{"formula": "Pt(111)/CuGaSe2(110) interface, coincidence cell 2", "xc": "ML-r2SCAN+rVV10", "remark": "this method failed a lab check", "work of separation W_sep [J/m²]": 1.88}